Surrogate-model predictions

With ML-r²SCAN, we obtain for Ba₃NiO₄ (0001) (R-3, #148) (from the bulk band edges) an ionization potential (IP) of 3.36 eV.